Rough figures, taken from calculations and perturbed at random

According to approximate HSE06, the N_C-P_Si complex in 3C-SiC [F-43m] has a binding energy for N_C(+1) + P_Si(+1) + 2 e⁻ → N_C–P_Si(0) of -0.32 eV.
According to approximate HSE06, substitutional Sr on the Hf sublattice beside N substituting for O in HfO2 [Pca21] has a binding energy of the pair in charge state +2 of 2.32 eV.